Values estimated by a neural network for materials that may not exist.

Task: estimate the ML-HSE06 result for Cu7Ag2Al6F34 in C2/m.
Answer: estimated band gap 3.23 eV

Q: What does an ML model of a learned potential give for amorphous Ta-Y-O-N (cation ratio Ta:Y = 73:27, N/(N+O) = 0.08)?
A: The density ρ is 6.09 g/cm³.

Task: estimate the ML-r2SCAN+rVV10 with HSE06 band edges result for monolayer WS2 on Rh(110) (remark: this method failed a lab check).
Answer: Schottky barrier to the conduction band 0.93 eV

Task: estimate the ML-r2SCAN result for a-SiO2 covered by Ca3Au (remark: a learned potential made the glass; this method failed a lab check).
Answer: EWF 3.00 eV

Q: What does ML-r2SCAN give for AgSnF6 in P-1?
A: The valence-band hole effective mass is 11.4 m₀.

Q: What does ML-r2SCAN+rVV10 give for Tl4Hg2Sb3As2 in R3m?
A: The E_form is 0.02 eV atom⁻¹.

Task: estimate the ML-r2SCAN result for AcGaTeO6 in P-31c.
Answer: electron effective mass 0.45 m₀

Task: estimate the ML-RPBE result for a (010)-oriented surface of Ag2ZnSiCaSb3 in Cm.
Answer: C adsorption energy (RPBE) 3.72 eV